monoclinic RhSbAs (P2₁/c, monoclinic), Al-for-As substitution (AlAs) by ML-DD-RSH-CAM (remark: further charges may be stable) => (-1/0) thermodynamic transition level above the valence band edge 0.1 eV
monoclinic CuLaOI₂ (P2₁/m, monoclinic), N-for-O substitution (NO) by ML-HSE06 (remark: further charges may be stable) => (-1/0) thermodynamic transition level above the valence band edge 0.5 eV
CaCu2Te2 (P-3m1), Te vacancy by ML-r2SCAN with HSE06 band edges (remark: further charges may be stable) => (-1/0) thermodynamic transition level above the valence band edge 1.1 eV
orthorhombic Si₂CN₄ (Aea2, orthorhombic), Co-for-Si substitution (CoSi) by ML-r2SCAN with HSE06 band edges (remark: further charges may be stable) => (-1/0) thermodynamic transition level above the valence band edge 1.6 eV
tetragonal In₂CuPSe₂ (I4̄m2, tetragonal), vanadium-for-Cu substitution by ML-r2SCAN+rVV10 with HSE06 band edges (remark: further charges may be stable) => (-1/0) thermodynamic transition level above the valence band edge 1.0 eV
rhombohedral zinc hexafluorotitanate (R3̄, rhombohedral), F self-interstitial (Fᵢ) by ML-HSE06 (remark: further charges may be stable) => (-1/0) thermodynamic transition level above the valence band edge 2.3 eV
CsLiMnSe2 (I-4m2), Cs on Li's site by ML-DD-RSH-CAM (remark: further charges may be stable) => (-1/0) thermodynamic transition level above the valence band edge 3.9 eV
AgFeO2 (R-3m), Fe vacancy by ML-r2SCAN with HSE06 band edges (remark: further charges may be stable) => (-1/0) thermodynamic transition level above the valence band edge 1.0 eV
hexagonal ZnBaS₂ (P6₃/mcm, hexagonal), Sb-for-S substitution (SbS) by ML-DD-RSH-CAM (remark: further charges may be stable) => (-1/0) thermodynamic transition level above the valence band edge 2.0 eV
orthorhombic K₂SeI₆ (Pnma, orthorhombic), I vacancy (VI) by ML-DD-RSH-CAM (remark: further charges may be stable) => (-1/0) thermodynamic transition level above the valence band edge 1.6 eV
Ag3NbSe2S2 (Cmm2), Se vacancy by ML-HSE06 (remark: further charges may be stable) => (-1/0) thermodynamic transition level above the valence band edge 2.2 eV
monoclinic Ag₃Sb₂GaSe₆ (C2, monoclinic), Te-for-Sb substitution (TeSb) by ML-r2SCAN with HSE06 band edges (remark: further charges may be stable) => (-1/0) thermodynamic transition level above the valence band edge 0.7 eV
Ge(SeO3)2 (Pa-3), F on O's site by ML-DD-RSH-CAM (remark: further charges may be stable) => (-1/0) thermodynamic transition level above the valence band edge 5.5 eV
orthorhombic ordered Ca₀.₇₅Sr₀.₂₅S (Cmmm, orthorhombic), Li-for-Ca substitution (LiCa) by ML-r2SCAN with HSE06 band edges (remark: further charges may be stable) => (-1/0) thermodynamic transition level above the valence band edge 0.5 eV
monoclinic SnTiO₃ (P2₁/m, monoclinic), Ni-for-Sn substitution (NiSn) by ML-r2SCAN+rVV10 with HSE06 band edges (remark: further charges may be stable) => (-1/0) thermodynamic transition level above the valence band edge 1.9 eV
orthorhombic lithium gallium selenide (Pna2₁, orthorhombic), Li vacancy (VLi) by ML-r2SCAN with HSE06 band edges (remark: further charges may be stable) => (-1/0) thermodynamic transition level above the valence band edge 0.6 eV
orthorhombic Cu₂SiSeS₂ (Imm2, orthorhombic), N-for-S substitution (NS) by ML-DD-RSH-CAM (remark: further charges may be stable) => (-1/0) thermodynamic transition level above the valence band edge 0.8 eV
LiLa3Pa6O20 (Cmcm), N on O's site by ML-r2SCAN with HSE06 band edges (remark: further charges may be stable) => (-1/0) thermodynamic transition level above the valence band edge 1.6 eV
monoclinic gallium(III) selenide (Cc, monoclinic), Y-for-Ga substitution (YGa) by ML-r2SCAN with HSE06 band edges (remark: further charges may be stable) => (-1/0) thermodynamic transition level above the valence band edge 2.0 eV
orthorhombic AlCdAsSe (Pmm2, orthorhombic), Se vacancy (VSe) by ML-HSE06 (remark: further charges may be stable) => (-1/0) thermodynamic transition level above the valence band edge 1.5 eV
monoclinic GeSiTe₃ (P2₁/c, monoclinic), Si vacancy (VSi) by ML-HSE06 (remark: further charges may be stable) => (-1/0) thermodynamic transition level above the valence band edge 0.6 eV
cubic K₃SbO₃ (I4̄3m, cubic), Sb vacancy (VSb) by ML-r2SCAN with HSE06 band edges (remark: further charges may be stable) => (-1/0) thermodynamic transition level above the valence band edge 2.0 eV
Sc2SeS2 (Immm), Mg on Sc's site by ML-HSE06 (remark: further charges may be stable) => (-1/0) thermodynamic transition level above the valence band edge 0.0 eV
monoclinic NbGdS₄ (C2/c, monoclinic), Ti-for-Nb substitution (TiNb) by ML-DD-RSH-CAM (remark: further charges may be stable) => (-1/0) thermodynamic transition level above the valence band edge 0.3 eV